Cd<sub>2</sub>GeSSeTe (space group #44) was studied in ML-DFT-r2SCAN, where its shear modulus μ equals 16.1 GPa.
Na2Mg5Si4O14 (space group P-1) was studied in ML-r2SCAN+U, where its shear modulus μ equals 67 GPa.